Predictions of a model fitted to DFT

Compound & Symmetry & System & Theory & Ionization energy [eV] \\
\hline
AgCaNiF$_{6}$ & C2/c, no. 15 & (010) slab, from the bulk band edges & ML-r²SCAN+U & 6.77 \\
cubic CsMgPO$_{4}$·6H$_{2}$O & - & (211) slab, from the bulk band edges & ML-HSE06 hybrid DFT & 7.40 \\